Estimates, from a fitted model

For each compound: ML-estimated formation enthalpy [eV per atom]; ML-estimated Debye temperature θ_D [K]; ML-estimated thermal conductivity [W/(m K)]
Ga4C3, 0.16, 522, 10.3
MnH4NO4, -0.87, 326, 1.54
B10Cs2H6O19, -2.26, 332, 1.98
ClNi2, -0.40, 268, 16.7
GaPd3, -0.51, 304, 38.7
OS2Yb2, -2.67, 272, 2.44
F24S5, -1.75, 162, 1.29
HoSc13, -0.13, 320, 12.2